Estimated by a model fitted to DFT

[ML-predicted HSE06] α-quartz SiO2, P_Si-Zn_Si pair: binding energy (positive if they attract) (between neutral defects) = 6.29 eV